Source of all values: a machine-learned model estimating the named method's output, not calculations or measurements. Some random noise has been added.

We report the estimated HSE06 neutral complex binding energy for one H atom in an interstitial position and a single O atom replacing Ge on neighbouring sites in Ge (Fd-3m) as about 1.7 eV.
In the case of a vacant site bordered by one Te in substitutional positions in silicon with a single Ta interstitial attached, the interstitial detachment energy (cost of moving the added interstitial far from the cluster, all species neutral) from estimated HSE06 is 3.1 eV.
The estimated HSE06 result for the defect-pair binding energy of the Pd_i defect and W substituting for Si in adjacent positions in the SiGe, ordered as zinc blende (the real alloy is random) lattice (remark: all defects neutral) is 2.35 eV.
We report the estimated HSE06 binding energy for the Ge monovacancy as a nearest neighbour of Se at a site normally held by Ge in SiGe (F-43m) (remark: all defects neutral) as 2.9 eV.
If you need the stepwise interstitial binding energy for the defect in Si made by adding interstitial Fe to the dopant-decorated vacancy B4V (remark: all defects neutral), estimated HSE06 gives 2.3 eV.
Next is silicon with substitutional N sitting right next to interstitial Zn (remark: all defects neutral), where estimated HSE06 puts the pair binding energy at 2.0 eV.
In estimated HSE06, the neutral binding energy (referenced to the two isolated neutral defects, positive if pairing is favoured) associated with a complex of one B atom in an interstitial position and an extra Au atom between lattice sites at nearest-neighbour separation in Si (Fd-3m) is about 1.3 eV.
Note that the estimated HSE06 binding energy (drop in energy from two distant neutral defects to one neutral pair) for a defect pair in Si with one Mn atom in place of a host Si atom next to H at an interstitial site is 2.3 eV.
For reference, the estimated HSE06 pair dissociation energy (energy needed to split the neutral pair into isolated neutral defects) for SiGe, ordered as zinc blende (the real alloy is random) with the Se-on-Ge substitution sitting right next to the Sc-on-Ge substitution is about 1.3 eV.
What does estimated HSE06 give for the incremental interstitial binding energy of the Ni_i defect added to the dopant-decorated vacancy Ga3V in germanium (remark: all defects neutral)? about 2.9 eV.
In the estimated HSE06 description of Y substituting for Ge directly beside an interstitial Al atom in germanium, the defect binding energy (pair and separate parts all uncharged, positive means bound) is about 3.6 eV.
We report the estimated HSE06 pair binding energy for interstitial Co next to Sn on the Si sublattice in Si (remark: all defects neutral) as about 0.50 eV.
Method: estimated HSE06; property: defect-pair binding energy; structure: a complex of the Pd_i defect and the C interstitial at nearest-neighbour separation in SiGe, ordered as zinc blende (the real alloy is random) (remark: all defects neutral); value: about 1.2 eV.
This section concerns the 1NN complex of interstitial Pd with the Fe interstitial in SiGe (F-43m), whose binding energy (neutral pair relative to its separate neutral parts, positive if bound) in estimated HSE06 is 1.0 eV.
Checked the estimated HSE06 incremental binding energy (separate cluster and interstitial minus the combined complex, all neutral) for the Au_i defect attached to a single B2V defect in Ge and got 4.87 eV.
Within estimated HSE06, the pair binding energy (neutral charge states, negative if unbound) for the nearest-neighbour configuration of interstitial S and P at a site normally held by Si in silicon comes to 0.5 eV.
The value we adopt for the estimated HSE06 association energy (energy released on pairing, with all species neutral) of interstitial Co adjacent to P substituting for Si in SiGe (F-43m) is 1.07 eV.
The defect binding energy (pair and separate parts all uncharged, positive means bound) obtained with estimated HSE06 for the first-neighbour pair formed by a single Ta interstitial and substitutional Ru on the Ge site in germanium is 2.4 eV.
